Estimated by a model fitted to DFT

| Formula | Theory | Remark | Work of separation per unit area [J/m2] |
|---|---|---|---|
| Rb2PtC2(10-10) (P-3m1) covered by NiSi(001) (Pnma) | ML-estimated r2SCAN+rVV10 | this method failed a lab check: work of separation | 0.8 |
| Fd-3m ScNi2(111) on Fm-3m SrF2(111) | ML-estimated r2SCAN+rVV10 | this method failed a lab check: work of separation | 0.8 |
| P63/mmc NiSb(10-10) on Pnma Ni3B(001) | ML-estimated r2SCAN+rVV10 | - | 3 |
| RuAl(100) (Pm-3m) covered by TaN(11-20) (P-6m2) | ML-estimated r2SCAN+rVV10 | - | 5.5 |
| TaAs2(20-1) (C2/m) covered by NdHg(111) (Pm-3m) | ML-estimated r2SCAN+rVV10 | - | 2.2 |
| VP(10-10) (P63/mmc) covered by YSi(010) (Cmcm) | ML-estimated r2SCAN+rVV10 | - | 2 |
| LaSeF(10-10) (P63/mmc) covered by CoPt(001) (P4/mmm) | ML-estimated r2SCAN+rVV10 | this method failed a lab check: work of separation | 0.6 |
| Cu2CdSiTe4(103) (I-42m) covered by Nb2AlC(0001) (P63/mmc) | ML-estimated r2SCAN+rVV10 | this method failed a lab check: work of separation | 3 |
| Pnnm CuSe2(010) on Fm-3m Al(111) | ML-estimated r2SCAN+rVV10 | - | 1.3 |
| Sb(0001) (R-3m) covered by WB(001) (I41/amd) | ML-estimated r2SCAN+rVV10 | - | 1.4 |
| R3m CsGeI3(11-20) on 4H SiC(10-10) | ML-estimated r2SCAN+rVV10 | - | 1 |
| PtSb(10-11) (P63/mmc) covered by TiC(100) (Fm-3m) | ML-estimated r2SCAN+rVV10 | - | 2.1 |